Surrogate-model predictions

{"formula": "Y2SiO5 (11-1) [C2/c] covered by RuAl2 (001) [Fddd]", "xc": "ML-estimated r²SCAN+rVV10", "ideal work of separation [J/m2]": 1.39}
{"formula": "Fd-3m TiW(110) [bcc (110)] on P6/mmm CoSn(0001)", "xc": "ML-estimated r²SCAN+rVV10", "ideal work of separation [J/m2]": 5.05}